ML-r2SCAN+rVV10 predicts that a rhombohedral Cl<sub>8</sub>Mg<sub>3</sub>Sn(01-18) slab in R-3m, rhombohedral (from the bulk band edges) has an ionization potential of 6.57 eV.